Estimates from a network trained on simulations for real and hypothetical materials (not calculations).

[ML-r²SCAN] monoclinic AcAlSO₅ (C2/c): m_h* = 2.14 m0
[ML-r2SCAN+rVV10 with HSE06 band edges] HfN (100)/1L BiOI contact (remark: this method failed a lab check): n-type barrier height = -0.86 eV
[ML-HSE] tetragonal La₄GeTe₃ (I4/mmm): predicted bandgap = 0.00 eV
[ML-HSE06 + SOC] In₀.₃₇₅Ga₀.₆₂₅As/MgSe interface grown on InP(001) (remark: this method failed a lab check): valence band discontinuity ΔE_v (positive if higher in the first layer) = 1.87 eV
[ML-HSE] tetragonal SiTe₄O₄F₂₀(100) surface (I-4), from the bulk band edges: ionization energy = 11.36 eV
[ML-r2SCAN+rVV10] Fm-3m Cu(111) on P63/m Si3N4(10-10) (remark: this method failed a lab check): ideal work of separation = 2.18 J m-2
[ML-r²SCAN] crystalline V₃Y/a-Al₂O₃ stack (remark: a learned potential made the glass): work of separation with slabs frozen at the interface geometry = 3.88 J m-2
[ML-r2SCAN+rVV10] Pmmn Ag3Sn(100) on P213 ZrOS(100), fit 3 (remark: this method failed a lab check): ideal work of separation = 1.17 J m-2